| Formula | Method | Remark | Electron barrier [eV] |
|---|---|---|---|
| HfRh$_{3}$–ZnTe(001) interface | ML-r2SCAN with HSE06 band edges | this method failed a lab check | 1.28 |
| NbGe$_{2}$–AlN(10-10) interface | ML-r2SCAN with HSE06 band edges | this method failed a lab check | 2.38 |
| ZrNi$_{2}$Ga–ZnTe(110) interface | ML-r2SCAN with HSE06 band edges | this method failed a lab check | 0.90 |
| Zr$_{3}$Cu$_{4}$Si$_{2}$–N-terminated diamond(110) interface | ML-r2SCAN with HSE06 band edges | this method failed a lab check | 2.66 |
| CoGa–Ge(100) interface | ML-r2SCAN with HSE06 band edges | this method failed a lab check | 0.57 |
| ReO$_{3}$–c-BN(001) interface | ML-r2SCAN with HSE06 band edges | this method failed a lab check | 4.28 |
| WIr–β-Ga$_{2}$O$_{3}$(100) interface | ML-r2SCAN with HSE06 band edges | this method failed a lab check | 0.57 |
| MgRh–6H-SiC(000-1) interface | ML-r2SCAN with HSE06 band edges | this method failed a lab check | 1.52 |
| OsB$_{2}$–AlN(0001) interface | ML-r2SCAN with HSE06 band edges | this method failed a lab check | 2.77 |
| Nb$_{3}$Sn–InAlAs$_{2}$(110) interface | ML-r2SCAN with HSE06 band edges | this method failed a lab check | 0.50 |
| TaB–AlN(000-1) interface | ML-r2SCAN with HSE06 band edges | this method failed a lab check | 1.90 |
| Cr$_{3}$Si–H-terminated diamond(100) interface | ML-r2SCAN with HSE06 band edges | this method failed a lab check | 4.91 |
| Ti$_{3}$Pd$_{5}$–InP(100) interface | ML-r2SCAN with HSE06 band edges | this method failed a lab check | 0.35 |
| MgCu$_{2}$–ZnSe(001) interface | ML-r2SCAN with HSE06 band edges | this method failed a lab check | 0.66 |
| VIr–ZnO(000-1) interface | ML-r2SCAN with HSE06 band edges | this method failed a lab check | 0.03 |
| Y$_{3}$Si$_{5}$–AlN(10-10) interface | ML-r2SCAN with HSE06 band edges | this method failed a lab check | 2.32 |